Estimated by a model fitted to DFT

[ML-r2SCAN+rVV10] platinum silicide (100) [Pnma] on Ti2InN(10-10) [P63/mmc]: work of separation W_sep = 2.07 J m⁻²
[ML-r2SCAN+rVV10] Fm-3m CaF2(110) on Pm-3m PbTiO3(110): work of separation W_sep = 1.22 J m⁻²
[ML-r2SCAN+rVV10] tantalum triselenide (10-1) [P21/m] on niobium arsenide (101) [I41md]: work of separation W_sep = 1.43 J m⁻²
[ML-r2SCAN+rVV10] Cmcm YGe(111) on Fm-3m MgO(100) (remark: this method failed a lab check: work of separation): work of separation W_sep = 0.68 J m⁻²
[ML-r2SCAN+rVV10] NaInSe2(10-14) [R-3m] on germanium(110) [Fd-3m]: work of separation W_sep = 0.73 J m⁻²
[ML-r2SCAN+rVV10] palladium(100) [Fm-3m] on Nb3Si2(110) [P4/mbm]: work of separation W_sep = 5.08 J m⁻²
[ML-r2SCAN+rVV10] gold(111) [Fm-3m] on Mo5Ge3(110) [I4/mcm]: work of separation W_sep = 2.92 J m⁻²
[ML-r2SCAN+rVV10] nickel carbide (11-23) [R-3c] on tantalum disulfide (0001) [P63/mmc]: work of separation W_sep = 1.77 J m⁻²
[ML-r2SCAN+rVV10] P21 HfZrO4(001) [ferroelectric hafnia (100)] on Cmcm CaSO4(010): work of separation W_sep = 0.74 J m⁻²
[ML-r2SCAN+rVV10] Pt2Ge(10-10) [P-62m] on Cu2HgSiSe4(110) [Pmn21] (remark: this method failed a lab check: work of separation): work of separation W_sep = 1.25 J m⁻²
[ML-r2SCAN+rVV10] LaNi2(110) [Fd-3m] on VTc(110) [Pm-3m]: work of separation W_sep = 3.65 J m⁻²
[ML-r2SCAN+rVV10] actinium dihydride (111) [Fm-3m] on yttrium dihydride (111) [Fm-3m]: work of separation W_sep = 0.8 J m⁻²